Estimated by a model fitted to DFT

m-HfO2, nearest-neighbor Zr(Hf)–Se(O) pair | ML-predicted HSE06 (remark: shallow levels aren't counted) | (+4/+2) thermodynamic transition level above the valence band edge 1.15 eV
zinc blende InP, nearest-neighbor O(P)–Ga(P) pair | surrogate HSE06 | E_bind (neutral pair from neutral constituents, > 0 is attractive) 1.02 eV
4H-SiC (P63mc), Si on C's site next to interstitial Na | ML-estimated HSE06 | E_bind (Fermi level at the valence band maximum, > 0 is attractive) -0.03 eV
ZnSe (F-43m), v(Zn)-mediated Fe(Zn) diffusion, zinc-blende, charge state +1 | surrogate r2SCAN | migration barrier 1.66 eV
h-BN, nearest-neighbor S(N)–Mo(B) pair | ML-estimated HSE06 | E_bind ((Mo(B)–S(N))^{+1} from Mo(B)^{0} + S(N)^{+1}, > 0 is attractive) 1.03 eV
zinc blende AlAs, nearest-neighbor Li(i)–v(As) pair | estimated HSE06 | E_bind ((v(As)–Li(i))^{0} from v(As)^{-1} + Li(i)^{+1}, > 0 is attractive) 0.97 eV
theta-Al2O3, nearest-neighbor Ba(Al)–As(Al) pair | estimated HSE06 | E_bind (Fermi level in the middle of the gap, > 0 is attractive) 1.34 eV
ZrO2 (P42/nmc), N migration by the vacancy mechanism, tetragonal, on O's site, paired with a vacancy of O, charge +1 | ML-estimated HSE06 | migration barrier 1.15 eV
diamond-cubic Ge, nearest-neighbor Si(Ge)–Be(Ge) pair | estimated HSE06 | E_bind (Fermi level in the middle of the gap, > 0 is attractive) -0.11 eV
CuAu-I ordered InGaAs2 (P-4m2), nearest-neighbor Zr(Ga)–Li(In) pair, compositionally ordered alloy | ML-HSE06 | E_bind (Fermi level at the valence band maximum, > 0 is attractive) 0.4 eV
2H-AlN, nearest-neighbor Cl(i)–Mn(Al) pair | ML-estimated HSE06 | E_bind (Fermi level at the conduction band minimum, > 0 is attractive) 0.14 eV
zinc blende BAs, nearest-neighbor v(As)–Cl(As) pair | ML-predicted HSE06 | E_bind (Fermi level at the valence band maximum, > 0 is attractive) -0.29 eV